Calculated results with some random noise added

Calculations on Ga on Al's site next to Zn on Al's site in alpha-Al2O3 in R-3c with approximate HSE06 yield a (0/-1) charge transition level below the CBM of 6.93 eV.

Calculations on a defect pair of H at an interstitial site and a F atom occupying an O lattice site in monoclinic HfO2 with approximate HSE06 yield a (0/-2) charge transition level below the CBM of 0.37 eV.